Values estimated by a neural network

- Sr5(BO3)3F (space group Pnma): ML-DFT (r2SCAN) cohesive energy 6.2 eV/atom
- Li2MnNpSe4 (space group P2/m): ML-hybrid DFT (HSE06) predicted least direct gap 1.4 eV
- BaLaPtAl (space group R3m): ML-r2SCAN+rVV10 resistivity times mean free path along worst axis 46 ×10⁻¹⁶ Ω m²
- Cd2CaUO6 (space group P2_1/c): ML-DFT (r2SCAN) Poisson ratio 0.33
- Mg4Ir5Ga (space group P4/mmm): ML-DFT (r2SCAN) resistivity times mean free path along best axis 8 ×10⁻¹⁶ Ω m²
- NbCa2O4Cl (space group P4/mmm): ML-DFT (r2SCAN) electron polaron mass 2.1 m_e
- MgSb2Se4 (space group C2/m): ML-hybrid DFT (HSE06) predicted least direct gap with spin-orbit coupling 1.5 eV
- Sc2TaCu2P3Au4 (space group I4/mmm): ML-DFT (r2SCAN) lowest plasmon 16 eV
- CaPt2Ru3 (space group Cmcm): ML-DFT (r2SCAN) mean sound speed 2.7 km/s
- Li2SnMnF6 (space group R3): ML-r2SCAN+U shifted to the HSE06 gap refractive index at 589 nm (across c) 1.7
- Na2CdF4 (space group Pbam): ML-r2SCAN + SOC valence spin splitting coefficient α 0.000 eV Å
- Cu12Ga3Ta (space group P4/mmm): ML-DFT (r2SCAN) interband ε2 (3 eV) 11